Machine-learning estimates.

According to ML-r2SCAN+rVV10, Pm-3m FeCo(110) on C2/c Nb2O5(100) has a smallest cross-interface atomic separation of 1.94 Å.

According to ML-r2SCAN meta-GGA, hexagonal NbKTe2 in P63/mmc, #194 has an optical refractive index of 3.59.

According to ML-r2SCAN+rVV10, a-(HfO2)0.58(TeO2)0.42 (remark: a learned potential made the glass) has an average bond length of 2.059 Å.

According to ML-r2SCAN meta-GGA, orthorhombic Al2Ba2O5 in Fmmm, #69 has a zero-point energy (ZPE) of 65.4 meV per atom.